Properties predicted by machine learning for materials that may not exist.

With ML-r2SCAN+U+rVV10, we obtain for K2La2Ti3O10 [I4/mmm] a formation energy per atom of -3.36 eV atom⁻¹.